Learned estimates of DFT results for known or invented materials (not first-principles results).

## triclinic Na3Tb4Y3Hf3O18 in P-1, #2, T = 300 K
ML-r2SCAN results
heat-capacity-weighted relative anharmonic linewidth (% of phonon frequency): 3.2

## monoclinic CaSb2F12 in C2, #5, T = 300 K
ML-r2SCAN+rVV10 results
heat-capacity-weighted relative anharmonic linewidth (% of phonon frequency): 6.1